Machine-learning estimates, not calculations

- 2H-MoS2 in P63/mmc, complex of K replacing a Mo atom and Nb at a Mo site: ML-predicted HSE06 (remark: shallow levels aren't counted) +1/0 ionization level above the VBM 0.06 eV
- zinc-blende GaAs, one Cd atom in place of a host Ga atom paired with one Ca atom in place of a host Ga atom at nearest-neighbour distance: surrogate HSE06 binding energy (positive if they attract) (Ca_Ga(-1) + Cd_Ga(-1) → Ca_Ga–Cd_Ga(-2)) -0.35 eV
- diamond cubic Si, extra, interstitial Mn atom next to a Na_i interstitial: estimated HSE06 (remark: shallow levels aren't counted) transition level below conduction band (+1/0) 0.08 eV
- α-quartz SiO2, C on Si's site next to Ga on O's site: ML-HSE06 binding energy (positive if they attract) (C_Si(0) + Ga_O(+1) → C_Si–Ga_O(+1)) 3.22 eV
- HfSiO4 in I41/amd, complex of a Ge atom occupying a Si site and Y on the Hf site: ML-estimated HSE06 (remark: shallow levels aren't counted) transition level for +1/0 relative to the VBM 0.08 eV
- Al2O3 in R-3c, rhenium hopping via vacancies, corundum, on Al's site, paired with a vacancy of Al, charge -2: surrogate r2SCAN migration barrier 2.94 eV
- monoclinic ZrO2, Cd_Zr-La_Zr pair: estimated HSE06 fixed-charge binding energy for Cd_Zr(0) + La_Zr(-1) → Cd_Zr–La_Zr(-1) 0.87 eV
- 3C-SiC, Bi interstitial, q = +1: estimated r2SCAN rate-limiting migration barrier 2.07 eV
- ZrSiO4 in I41/amd, S migration by the interstitial mechanism, zircon-type, charge 0: ML-estimated r2SCAN diffusion barrier 0.52 eV
- HfO2 in Pca21, vacancy-mediated B diffusion, polar orthorhombic, on Hf's site, paired with a vacancy of Hf, charge -5: surrogate r2SCAN migration barrier 2.19 eV
- sphalerite (ZnS), H interstitial in the first coordination shell of interstitial N: ML-HSE06 binding energy (positive if they attract) (H_i(+1) + N_i(+1) → H_i–N_i(+2)) 0.17 eV
- C in Fd-3m, nearest-neighbor pair of a Mg atom occupying a C site and a Ba_C substitution: ML-predicted HSE06 (remark: shallow levels aren't counted) transition level below conduction band (0/-1) 2.34 eV
- w-AlN, Ga on Al's site next to Lu on Al's site: ML-HSE06 binding energy with the Fermi level at the valence band's top -0.01 eV
- YOF, As_int with charge -1, rhombohedral: ML-predicted r2SCAN migration barrier 1.23 eV
- cubic BN, Cr_i interstitial next to a F_i interstitial: ML-estimated HSE06 stabilization energy of the pair in Cr_i(+2) + F_i(-1) → Cr_i–F_i(+1) 2.52 eV
- Si2N2O, diffusing F interstitials, q = +1, orthorhombic: ML-estimated r2SCAN migration barrier 1.26 eV
- TiO2, interstitial Bi carrying total charge +5, rutile: surrogate HSE06 long-range migration barrier 1.87 eV
- β-Si3N4 in P63/m, substitutional Te on the N sublattice beside a Ga atom occupying a Si site: ML-estimated HSE06 binding energy when E_F lies at the valence band's top 1.88 eV
- ZnO, Ti on the Zn site paired with a Zn vacancy, q = 0, wurtzite: ML-predicted r2SCAN diffusion barrier 1.47 eV
- InGaZnO4 in P2/m, Ag_Ga substitutional defect and one Ga atom in place of a host O atom side by side, an ordered alloy: estimated HSE06 (remark: shallow levels aren't counted) ε(+3/+1) − E_V 1.5 eV
- bixbyite In2O3 in Ia-3, vacancy left by a missing O atom paired with one W atom in place of a host In atom at nearest-neighbour distance: estimated HSE06 (remark: shallow levels aren't counted) ε(+5/+3) measured down from the conduction band edge 0.85 eV
- WSe2, Ga on interstitial sites in charge state +3, bulk 2H: ML-r2SCAN migration enthalpy 1.22 eV
- wurtzite GaN in P63mc, complex of an Y_Ga substitution and an extra, interstitial Mn atom: ML-HSE06 (remark: shallow levels aren't counted) transition level for +2/+1 relative to the VBM 1.62 eV
- zinc-blende GaSb in F-43m, F at a site normally held by Sb and a single H interstitial on neighbouring sites: ML-predicted HSE06 (remark: shallow levels aren't counted) +1/-1 level below the conduction band minimum 0.23 eV